| formula | symmetry | functional | predicted band gap [eV] |
|---|---|---|---|
| Li3NbTe4 | P-43m | ML-DFT-HSE06 | 2.15 |
| Nb5O12Cl | Pmma | ML-DFT-HSE06 | 2.89 |
| TlRhCl6 | C2 | ML-DFT-HSE06 | 2.74 |
| NaSrHfNbO6 | F-43m | ML-DFT-HSE06 | 4.00 |
| C12H16N4Na | C2/c | ML-DFT-HSE06 | 1.75 |
| MnFeVO5 | Pnma | ML-DFT-HSE06 | 2.45 |
| Sr3C4N2 | P2_1/c | ML-DFT-HSE06 | 3.12 |
| Ac8Sn3H4I8 | P-1 | ML-DFT-HSE06 | 0.82 |
| Ca2MgMoO6 | P2_1/c | ML-DFT-HSE06 | 3.85 |
| ZnMo6S14Br10 | R3m | ML-DFT-HSE06 | 2.65 |
| SrCa3TiZnO7 | P2_12_12_1 | ML-DFT-HSE06 | 4.88 |
| IrMgPd4 | P4_2 | ML-DFT-HSE06 | 0.00 |